Task: estimate the ML-HSE06 + spin-orbit coupling result for the CdSe0.9375S0.0625–AlSb0.8125As0.1875 heterointerface on a (001) GaSb substrate (remark: this method failed a lab check).
Answer: valence-band offset (CdS0.0625Se0.9375 minus AlAs0.1875Sb0.8125) -1.1 eV

Task: estimate the ML-HSE06 + spin-orbit coupling result for the GaSb0.3125As0.6875–GaP0.875As0.125 heterointerface on a (001) In0.25Ga0.75As substrate (remark: this method failed a lab check).
Answer: valence-band offset (GaAs0.6875Sb0.3125 minus GaAs0.125P0.875) 0.5 eV

Q: What does ML-HSE06 + spin-orbit coupling give for the Si–Zn0.6875Mg0.3125S0.3125Se0.6875 heterointerface on a (001) Si0.75Ge0.25 substrate (remark: this method failed a lab check)?
A: The valence-band offset (Si minus Zn0.6875Mg0.3125S0.3125Se0.6875) is 1.0 eV.

Q: What does ML-HSE06 + spin-orbit coupling give for the Ga0.3125In0.6875As–In0.8125Ga0.1875As0.5P0.5 heterointerface on a (001) InP0.6875Sb0.3125 substrate (remark: this method failed a lab check)?
A: The valence-band offset (In0.6875Ga0.3125As minus In0.8125Ga0.1875As0.5P0.5) is 0.1 eV.